Formula, Symmetry, Functional, Result
ZrRhSCu, Pmmm, ML-DFT (r2SCAN), position of the lowest plasmon resonance 18.0 eV
Ag3Ba2Co6O12F, P63/m, ML-DFT (r2SCAN), energy offset between the first and second valence bands 0.002 eV
Li3PO3Se, R3c, ML-r2SCAN shifted to the HSE06 gap, long-wavelength limit of the optical refractive index n∞ 1.77
CaMoF5(0 0 1), P21/c, ML-r2SCAN+U, occupied surface-state level above the bulk VBM 0.445 eV